Estimates for ideal, clean interfaces

Within estimated r²SCAN+rVV10, cubic NbO(100) covered by tetragonal SrGa₄(103) is found to have a work of separation of 2.45 J m-2.
Within estimated r²SCAN+rVV10, cubic BeSe(100) covered by orthorhombic GeS(001) is found to have a work of separation of 0.43 J m-2.
rhombohedral Ti₂O₃(011̄2) covered by rhombohedral Bi(011̄2) was studied in estimated r²SCAN+rVV10, where its work of separation equals 0.82 J m-2.
Within estimated r²SCAN+rVV10, CsCl-type HoHg(100) covered by L12 NbIr₃(100) is found to have a work of separation of 4.43 J m-2.
Within estimated r²SCAN+rVV10, Pm-3m MgAu(111) on Pm-3m ZrIr3(100) is found to have a work of separation of 3.39 J m-2.
fcc Rh(111) covered by cubic MgAu(110) was studied in estimated r²SCAN+rVV10, where its work of separation equals 3.13 J m-2.
Within estimated r²SCAN+rVV10, hcp Lu(101̄0) covered by CsCl-type TbZn(110) is found to have a work of separation of 2.4 J m-2.
hexagonal ZnO(101̄0) covered by stannite Cu₂CdSnTe₄(001) was studied in estimated r²SCAN+rVV10, where its work of separation equals 0.63 J m-2.